Machine-learning estimates, not calculations

| compound | theory | remark | separation work [J/m^2] |
|---|---|---|---|
| rhombohedral PdCoO2(0001) deposited on hexagonal Li3P(0001) | ML-r2SCAN+rVV10 | this method failed a lab check: work of separation | 2.61 |
| tetragonal CoPt(100) deposited on cubic CdSe(110) | ML-r2SCAN+rVV10 | this method failed a lab check: work of separation | 1.48 |
| cubic LaTe(100) deposited on cubic ZrW2(111) | ML-r2SCAN+rVV10 | - | 2.3 |
| cubic LuMg(111) deposited on hexagonal AuSn(10-11) | ML-r2SCAN+rVV10 | - | 3.24 |